Values estimated by a neural network (not first-principles results):

Calculations on Pmmn RuB2(100) on R-3m AgScO2(0001), fit 3 with ML-r2SCAN+rVV10 with HSE06 band edges (remark: this method failed a lab check) yield an n-SBH of 2.93 eV.
With ML-r2SCAN+rVV10 with HSE06 band edges, we obtain for I4/mcm Nb5Si3(110) on R3m RbIO3(11-20) (remark: this method failed a lab check) an n-SBH of 1.34 eV.